magnesium sulfide (F-43m, No. 216), migration of the magnesium vacancy, ion charge: 2, path: the easiest; ML-HSE06 on a learned potential's paths; migration energy ΔE_m: 0.83 eV
Ba2ScTaO6 (Fm-3m, No. 225), nitrogen-on-oxygen substitution; ML-HSE06 (remark: further charges may be stable); (0/-1) charge transition level above the VBM: 1.79 eV
melt-quenched amorphous HfMgSrOxNy (Hf:Mg:Sr = 67:20:13, O:N = 45:55); ML-r2SCAN+rVV10 (remark: a learned potential made the glass); Young's modulus of elasticity: 131 GPa
Sc7TiCu5Tc (P63/mmc, No. 194); ML-r²SCAN; bulk modulus B_0: 93 GPa
Tl3YSe3 (P21/m), (010) surface, from the bulk band edges; ML-r2SCAN+rVV10; ionization potential: 4.44 eV
FeLaF6 (P-1, No. 2); ML-r2SCAN+U; estimated E_g: 3.82 eV
Sn3As3P (I213, No. 199), neutral arsenic vacancy, As-rich conditions; ML-r2SCAN+rVV10; defect formation enthalpy ΔH_f: 1.61 eV
Ir(111) on Si2N2O(110) (sinoite structure); ML-r2SCAN+rVV10 (remark: this method failed a lab check); W_sep: 2.00 J/m2
thortveitite-type Lu2Si2O7(110)/tetragonal ZnCN2(110) stack; ML-r2SCAN+rVV10 with HSE06 band edges; ΔE_v (Lu2Si2O7 relative to ZnCN2): -1.22 eV
CdSb4S4 (P-3m1, No. 164), (0001)-oriented surface; ML-r²SCAN; WF: 5.34 eV
ordered In0.5Ga1.5O3 (P-1, No. 2), magnesium-on-indium substitution; ML-DD-RSH-CAM (remark: further charges may be stable); (0/-1) charge transition level above the VBM: 2.10 eV
ordered Li3Se0.5S1.5 (R-3, No. 148), cobalt-on-lithium substitution; ML-r2SCAN+rVV10 with HSE06 band edges (remark: further charges may be stable); (0/-1) charge transition level above the VBM: 2.92 eV
BeHgCd2S4 (P21, No. 4), (0 0 1)-oriented surface; ML-r²SCAN; ionization potential: 6.16 eV
CdS0.0625Se0.9375/InAs on GaSb(001); ML-HSE06 + spin-orbit coupling (remark: this method failed a lab check); ΔE_v (CdS0.0625Se0.9375 relative to InAs): -0.79 eV
Au(001) on ZnF2(100) (rutile structure); ML-r2SCAN+rVV10 with HSE06 band edges; n-type Schottky barrier: 1.15 eV
Cs3SnPS7 (P-1); ML-r2SCAN+rVV10; estimated E_g: 2.51 eV
Y4W2Al3C3 (C2/c, No. 15), (1 1 0)-oriented surface; ML-r²SCAN; r²SCAN adsorption energy of CO: -2.40 eV
PdAl2Ge (I4/m); ML-HSE06; estimated E_g: 0.00 eV
hexagonal Si3N4(10-10)/cubic NaBr(100) stack, fit 2; ML-r2SCAN+rVV10 with HSE06 band edges; ΔE_v (Si3N4 relative to NaBr): 0.47 eV
F-43m CdS(110) on Pmn21 Cu2HgSiS4(010); ML-r2SCAN+rVV10 with HSE06 band edges; ΔE_v (CdS relative to Cu2HgSiS4): -0.65 eV
Cs6W2Se9 (Fm-3m, No. 225); ML-r²SCAN; estimated E_g: 1.40 eV
mercury indium sulfide (I-4, No. 82), (1 0 0)-oriented surface, from the bulk band edges; ML-HSE06; ionization potential: 7.36 eV
Ag3Au3Ta2Te8 (R3m, No. 160); ML-r2SCAN+rVV10; hole mass: 0.54 m₀
crystalline Os/HfSiO4 stack; ML-r²SCAN (remark: a learned potential made the glass); unrelaxed interfacial separation energy per unit area: 0.84 J/m2
CoCl2·H2O (Pna21, No. 33); ML-r2SCAN+U (remark: without LO-TO splitting); highest optical phonon frequency at Γ: 3736 cm-1
rhombohedral Sb(0001) contact on monoclinic Ag2SiS3(001); ML-r2SCAN+rVV10 with HSE06 band edges (remark: this method failed a lab check); n-type Schottky barrier: 1.32 eV
a-Ni0.44W0.26B0.3; ML-r²SCAN (remark: a learned potential made the glass); formation energy relative to the pure elements: -0.03 eV/atom
monolayer α-In2Se3 (tetrahedral In down) on Hf(0001); ML-r2SCAN+rVV10 with HSE06 band edges (remark: this method failed a lab check); n-type Schottky barrier: 0.55 eV
CaGe2P2 (P42mc, No. 105), calcium vacancy, under the most favorable growth conditions for the defect; ML-r2SCAN with HSE06 band edges (remark: further charges may be stable); formation energy (E_F = E_g/2): 0.55 eV
CsAlTe2 (I-42d, No. 122), temperature: 300; ML-r2SCAN+rVV10; directionally averaged lattice thermal conductivity κ_l at 300 K for a monoisotopic composition (Peierls–Boltzmann equation, r2SCAN): 0.70 W/(m·K)
CaTa2CN2 (P63/mmc, No. 194); ML-r²SCAN; estimated E_g: 0.00 eV
BaZr0.5Ti0.5O3/Ba0.5Sr0.5TiO3 interface on BaTiSe3(001); an ML model of a dielectric-dependent hybrid + spin-orbit coupling (remark: this method failed a lab check); ΔE_c (Ba0.5Sr0.5TiO3 relative to BaZr0.5Ti0.5O3): -0.55 eV